## Sc3Cr3In2Tl4Se16 [P2, no. 3]
ML-r2SCAN meta-GGA results
bulk modulus: 34.7 GPa

## Ca0.5Pb0.5SnO3/AgNbO3, pseudomorphic on NdGaO3(001)
an ML model of a dielectric-dependent hybrid with spin–orbit coupling results
remark: this method failed a lab check
hole barrier from the first layer into the second: 0.03 eV

## ZrO2 [P21/c], Nb on Zr's site
ML-HSE06 hybrid DFT results
remark: further charges may be stable
transition level above valence band (0/-1): 4.38 eV

## Zr3CaO4F6 [Cmcm]
ML-r2SCAN meta-GGA results
hole mass: 2.56 m_e